A fitted model's guesses for materials that may not exist (not first-principles results)

According to ML-r2SCAN+rVV10, face-centered cubic Pt(111)/cubic ScB₁₂(111) (remark: this method failed a lab check) has an interfacial work of separation of 5.19 J m⁻². According to ML-r2SCAN+rVV10, Pu2C3-type Y₂C₃(110)/MgCu2-type ScNi₂(110) (remark: this method failed a lab check) has an interfacial work of separation of 3.24 J m⁻². At the ML-r2SCAN+rVV10 level, rhombohedral Bi₂Se₃(0001)/NaCl-type NaI(100) (remark: this method failed a lab check) shows an interfacial work of separation of 0.21 J m⁻². At the ML-r2SCAN+rVV10 level, tetragonal MoSi₂(001)/body-centered cubic Nb(110) (remark: this method failed a lab check) shows an interfacial work of separation of 4.59 J m⁻². At the ML-r2SCAN+rVV10 level, hexagonal NiSb(0001)/monoclinic As₂Te₃(201) (remark: this method failed a lab check) shows an interfacial work of separation of 2.02 J m⁻². At the ML-r2SCAN+rVV10 level, hexagonal Cr₂AlC(0001)/TiAl3-type NbGa₃(101) (remark: this method failed a lab check) shows an interfacial work of separation of 4.38 J m⁻². According to ML-r2SCAN+rVV10, trigonal TiTe₂(0001)/tetragonal InGaAs₂(100) [zincblende (110)] (remark: this method failed a lab check) has an interfacial work of separation of 0.26 J m⁻². At the ML-r2SCAN+rVV10 level, tetragonal TiAlN₂(001) [rock salt (100)]/trigonal SrMg₂N₂(101̄1) (remark: this method failed a lab check) shows an interfacial work of separation of 1.48 J m⁻². At the ML-r2SCAN+rVV10 level, cubic SrF₂(111)/tetragonal Sr₂ZnN₂(001) (remark: this method failed a lab check) shows an interfacial work of separation of 0.46 J m⁻². At the ML-r2SCAN+rVV10 level, full-Heusler Co₂MnAl(100)/hexagonal CrSi₂(101̄0) (remark: this method failed a lab check) shows an interfacial work of separation of 4.79 J m⁻². According to ML-r2SCAN+rVV10, zinc-blende AgI(110)/orthorhombic Pd₃B(010) (remark: this method failed a lab check) has an interfacial work of separation of 1.37 J m⁻². According to ML-r2SCAN+rVV10, P63/mmc MnTe(0001) on Fd-3m Ge(110) (remark: this method failed a lab check) has an interfacial work of separation of 1.12 J m⁻². According to ML-r2SCAN+rVV10, rhombohedral MgTiO₃(101̄4)/cubic Bi₄Si₃O₁₂(110) (remark: this method failed a lab check) has an interfacial work of separation of 1.00 J m⁻². According to ML-r2SCAN+rVV10, P21/m ZrS3(001) on P63/mmc Hf(0001) (remark: this method failed a lab check) has an interfacial work of separation of 3.42 J m⁻². According to ML-r2SCAN+rVV10, orthorhombic SrHfO₃(010)/monoclinic SrSiO₃(101̄) (remark: this method failed a lab check) has an interfacial work of separation of 1.08 J m⁻². At the ML-r2SCAN+rVV10 level, Pm-3m MgAg(110) on Pm-3m Ti3InN(110) (remark: this method failed a lab check) shows an interfacial work of separation of 2.66 J m⁻². According to ML-r2SCAN+rVV10, Pmc21 AlGaN2(010) [wurtzite (10-10)] on I-42m Ag2ZnSnS4(001) (remark: this method failed a lab check) has an interfacial work of separation of 1.02 J m⁻². According to ML-r2SCAN+rVV10, orthorhombic FeSe₂(101)/cubic BaZrO₃(100) (remark: this method failed a lab check) has an interfacial work of separation of 0.63 J m⁻². At the ML-r2SCAN+rVV10 level, hexagonal Si₃N₄(112̄0)/cubic CaS(100) (remark: this method failed a lab check) shows an interfacial work of separation of 1.37 J m⁻². According to ML-r2SCAN+rVV10, body-centered cubic W(110)/cubic AlP(100) (remark: this method failed a lab check) has an interfacial work of separation of 3.40 J m⁻². At the ML-r2SCAN+rVV10 level, trigonal TiSe₂(0001)/rhombohedral CuInO₂(011̄2) (remark: this method failed a lab check) shows an interfacial work of separation of 0.54 J m⁻². At the ML-r2SCAN+rVV10 level, hexagonal CuS(0001)/cubic InP(111)A, coincidence cell 2 (remark: this method failed a lab check) shows an interfacial work of separation of 1.30 J m⁻². According to ML-r2SCAN+rVV10, cubic GeTe(110)/tetragonal BaWO₄(112) (remark: this method failed a lab check) has an interfacial work of separation of 0.45 J m⁻². According to ML-r2SCAN+rVV10, Pnma FeB(001) on P63/mmc V2AlC(0001) (remark: this method failed a lab check) has an interfacial work of separation of 5.36 J m⁻².